Surrogate-model predictions

We ran surrogate r²SCAN+rVV10 on tetragonal MoSi$_2$(101) grown on AlB2-type ThNi$_2$(0001) and found that its ideal work of separation is 4.6 J/m^2. We ran surrogate r²SCAN+rVV10 on cubic TbHg(110) grown on orthorhombic Ca$_3$SiO(001) (remark: this method failed a lab check: work of separation) and found that its ideal work of separation is 1.43 J/m^2.